Estimated by a model fitted to DFT

Compound	Theory	Work of separation W_sep [J m-2]
R3m GeTe(11-20) on I4/mmm Ba2PbO4(110)	ML-estimated r2SCAN+rVV10	1.01
P-31m Ta2N(10-10) on Fm-3m Au(111)	ML-estimated r2SCAN+rVV10	3.13